ML estimates for known or invented materials (not simulated directly):

amorphous Co73Fe12Nb11Ta4 by ML-DFT (r2SCAN) (remark: a learned potential made the glass) -> mass density 9.27 g cm⁻³
tetragonal strontium calcium cobalt silicide (SrCaCoSi5) (P4_2/mcm, No. 132) by ML-DFT (r2SCAN) (remark: without LO-TO splitting) -> top zone-centre optical mode 405 cm^-1